| Formula | Space group | System | Functional | Remark | Result |
|---|---|---|---|---|---|
| Be2Ca | P6/mmm | beryllium vacancy migration, path: the easiest | ML-r2SCAN on a learned potential's paths | - | migration barrier 1.0 eV |
| amorphous La0.7P0.3O1.8 on Ge | - | - | ML-r2SCAN with hybrid band edges | a learned potential made the glass; this method failed a lab check | electron barrier 3.5 eV |
| Ba2NaHoIn4Se8 | Fm-3 | F on Se's site, in the growth that favours it most | ML-r2SCAN+rVV10 with HSE06 band edges | further charges may be stable | formation energy with Fermi level in mid gap 1.1 eV |
| cubic SrZrO3 (110)/TiC (100) interface | - | - | ML-r2SCAN+rVV10 | this method failed a lab check | work of separation 1.5 J/m² |
| amorphous Al74Mg26 oxide | - | - | ML-r2SCAN with HSE06's shift | a learned potential made the glass; this method failed a lab check | predicted Tauc gap 5.2 eV |
| V2MgAg2BaO8 | P-3 | N(O) | ML-DFT-HSE06 | further charges may be stable | transition level above valence band (0/-1) 1.5 eV |
| ScGe2 (010)/cubic CdSe (110) interface | - | - | ML-r2SCAN+rVV10 | this method failed a lab check | work of separation 1.2 J/m² |
| melt-quenched amorphous ZrSiLuON (28.7 at.% Zr, 3.5 at.% Si, 2.8 at.% Lu, 57.9 at.% O and 7.2 at.% N) | - | - | ML-r2SCAN+rVV10 | a learned potential made the glass | density 5.6 g/cm³ |
| germanium dioxide | Pbcn | Ga(Ge), Δμ at the growth limit of lowest defect ΔH_f | ML-r2SCAN with HSE06 band edges | further charges may be stable | formation energy with Fermi level in mid gap 1.1 eV |
| Ag2Cd2Ca2O5 | I-42d | - | ML-DFT-r2SCAN | - | static dielectric constant 11 |
| Sr2Pb3O8 | C2/m | - | ML-DFT-HSE06 | - | electronic permittivity 3.9 |
| DyMn2P2 | I4/mmm | - | ML-DFT-r2SCAN | - | plasma frequency 2.5 eV |
| B15H12N4O | P-1 | - | ML-DFT-HSE06 | - | predicted band gap 4.4 eV |
| 6H-SiC (0001)–VSb2 interface | - | - | ML-DFT-r2SCAN | - | interface energy 1.6 J/m² |
| melt-quenched amorphous SiYMgBaON (22.4 at.% Si, 8.3 at.% Y, 7.9 at.% Mg, 5.3 at.% Ba, 27.5 at.% O and 28.6 at.% N) | - | - | ML-r2SCAN with HSE06's shift | a learned potential made the glass; this method failed a lab check | predicted Tauc gap 4.2 eV |
| Fm-3m KF(100) on I4mm BaSrTi2O6(110) [perovskite (100)], fit 2 | - | - | ML-r2SCAN+rVV10 with HSE06 band edges | - | valence offset (film less substrate) -2.9 eV |
| Al3Pd2 | I4/mmm | - | ML-DFT-r2SCAN | - | plasma frequency 6.2 eV |
| Na2PtO2 (001)/Sr2TiO4 (110) heterojunction | - | - | ML-r2SCAN+rVV10 with HSE06 band edges | - | valence offset (film less substrate) 1.9 eV |
| NaTaO3/KxNa1−xTaO3 (x = 0.5) heterojunction, pseudomorphic on SrTiO3(001) | - | - | an ML model of a dielectric-dependent hybrid with spin–orbit coupling | this method failed a lab check | hole barrier from the first layer into the second -0.1 eV |
| BaGe(PO4)2 | C2/m | - | ML-DFT-r2SCAN | - | shear modulus 54 GPa |
| YSr2O3Br | P4/nmm | - | ML-r2SCAN+rVV10 | - | formation energy -3.3 eV/atom |
| La4As2S9 | Pbcn | - | ML-r2SCAN+rVV10 | - | electron effective mass 1.6 m_e |
| a-Mo-Ta-Au (20 at.% Ta and 12 at.% Au, balance Mo) | - | - | ML-DFT-r2SCAN | a learned potential made the glass | density 12.5 g/cm³ |
| GdYTa2O8 | I-4m2 | (100) surface | ML-r2SCAN+U | - | ionization potential 7.3 eV |